melt-quenched amorphous Ge0.36Sb0.05Se0.59
functional: an ML model of a learned potential
ρ: 4.51 g/cc

diniobium carbide (Nb2C) (space group Pbcn)
functional: ML-r2SCAN
remark: without LO-TO splitting
maximum zone-center phonon frequency (no LO-TO splitting): 680 1/cm